Surrogate-model predictions

At the ML-predicted r2SCAN+rVV10 level, cubic PrHg(110) grown on tetragonal Cu2S(100) (remark: this method failed a lab check: work of separation) shows a work of separation of 1.8 J m-2.
At the ML-predicted r2SCAN+rVV10 level, rhombohedral Ti2O3(11-20) grown on tetragonal CuAu(101) shows a work of separation of 1.75 J m-2.